Estimates for ideal, clean interfaces

crystal; theory; remark; ideal work of separation [J/m2]
Ba₃Nb₂O₈ (0001)/Ca₂Pt₃O₈ (0001); ML-r2SCAN+rVV10; -; 1.93
TiTc (110)/SrHg (110); ML-r2SCAN+rVV10; -; 2.1
FeP₂ (010)/AlInN₂ (010) [wurtzite (10-10)]; ML-r2SCAN+rVV10; -; 1.88
BiCuS₂ (001)/Ba₂ZnBi₂ (010); ML-r2SCAN+rVV10; -; 0.69
Gd₂BiO₂ (001)/tetragonal YSi₂ (001); ML-r2SCAN+rVV10; -; 2.32
PdTe (101̄1)/LaZn₅ (112̄1); ML-r2SCAN+rVV10; -; 2.21
La(001) on Si-ended La2SiO5(010) (X1 oxyorthosilicate structure); ML-r2SCAN+rVV10; this method failed a lab check: a work of adhesion's change between two substrates; 1.16
TaSi₂ (101̄0)/V₂AlC (0001); ML-r2SCAN+rVV10; -; 4.55
Im-3m W(110) on P63/mmc Hf(10-10); ML-r2SCAN+rVV10; -; 5.04
HfB₂ (101̄1)/ThSe (100); ML-r2SCAN+rVV10; -; 2.1
cubic NbN (100)/ZrRh₃ (100); ML-r2SCAN+rVV10; -; 3.45
Mg (0001)/Si₃N₄ (0001) (α-silicon nitride type) interface; ML-r2SCAN+rVV10; this method failed its lab check; 1.69
LaCu₂ (101̄1)/LaTaO₄ (100); ML-r2SCAN+rVV10; this method failed a lab check: work of separation; 1.27
TaRuSb (110)/cubic CsPbBr₃ (100); ML-r2SCAN+rVV10; -; 1.16
Im-3m Li(100) on P63/mmc NbSe2(0001); ML-r2SCAN+rVV10; -; 2.19
La₁₀Si₈O₃ (101̄0)/NbSb₂ (101̄); ML-r2SCAN+rVV10; -; 1.71